Machine-learning estimates, not calculations

4H-SiC, Bi_C-C_Si complex by surrogate HSE06 (remark: shallow levels aren't counted) → ε(+2/+1) above the valence band maximum 0.42 eV
silicon, complex of Pt substituting for Si and a Ni interstitial by ML-HSE06 → binding energy (positive if they attract) (Pt_Si(0) + Ni_i(0) → Pt_Si–Ni_i(0)) 0.53 eV
polar orthorhombic HfO2, empty Hf lattice site as a nearest neighbour of a single Fe atom replacing Hf by estimated HSE06 (remark: shallow levels aren't counted) → depth of the -2/-3 level below the CBM 3.96 eV
alpha-Al2O3, Li on Al's site next to Zn on Al's site by ML-HSE06 → stabilization energy of the pair in Li_Al(-1) + Zn_Al(-1) → Li_Al–Zn_Al(-2) -0.07 eV